melt-quenched amorphous Si–B–Mg–O–N (27.8 at.% Si, 9.7 at.% B, 4.6 at.% Mg, 23.7 at.% O and 34.1 at.% N) was studied in ML-r²SCAN+rVV10 (remark: a learned potential made the glass), where its formation energy E$_{f}$ equals -1.72 eV/atom.
Within ML-r²SCAN+rVV10, melt-quenched amorphous AsTeSe (atomic ratio As:Te:Se = 47:24:29) (remark: a learned potential made the glass) is found to have a formation energy E$_{f}$ of 0.05 eV/atom.
melt-quenched amorphous Y–Sr–O–N (29.2 at.% Y, 17.1 at.% Sr, 39.2 at.% O and 14.5 at.% N) was studied in ML-r²SCAN+rVV10 (remark: a learned potential made the glass), where its formation energy E$_{f}$ equals -2.86 eV/atom.
melt-quenched amorphous SiOH (atomic ratio Si:O:H = 89:3:8, density 2.188 g/cm³) was studied in ML-r²SCAN+rVV10 (remark: a learned potential made the glass), where its formation energy E$_{f}$ equals 0.12 eV/atom.